Estimates, from a fitted model

compound | ML-estimated band gap [electron volts]
Nb0.8FeIn0.2Sb | 0.29
Si0.42Ag0.59Ge0.0287Ga0.5462S2 | 3.24
In3AgBr10 | 2.95
KSb3P2S10 | 2.22
Mg0.3Mn0.7GeN2 | 2.70
Cs2TeF6 | 5.15
YbScCuS3 | 1.54
Sb2S0.13Se2.87 | 1.16